{"formula": "Zr5Si3(10-10) [P6_3/mcm]/LiF(100) [Fm-3m] stack, lattice match 2", "xc": "ML-r2SCAN+rVV10", "remark": "this method failed a lab check", "work per unit area to separate the interface into two free surfaces [J/m2]": 0.56}
{"formula": "NiCoTiScAs2", "sg": "R3m, #160", "xc": "ML-TASK", "estimated E_gap [eV]": 1.06}